BeSr3S4 (space group P-43m, cubic), N_S, in the growth that favours it most
functional: ML-r2SCAN with HSE06 band edges
remark: further charges may be stable
formation energy with the Fermi level at midgap: 2.45 eV

Ho3VO6 (space group R-3)
functional: ML-r2SCAN+U
electron effective mass: 16.0 mₑ

In0.875Al0.125P/In0.0625Al0.1875Ga0.75Sb on InP(110)
functional: ML-HSE06+SOC
remark: this method failed a lab check
CBM of In0.0625Al0.1875Ga0.75Sb relative to In0.875Al0.125P: 0.31 eV

W2SnNi3ZrO15 (space group Pnma, orthorhombic), at 300 K
functional: ML-r2SCAN+U
lattice thermal conductivity κ_pure of isotopically pure material: 3.17 W m⁻¹ K⁻¹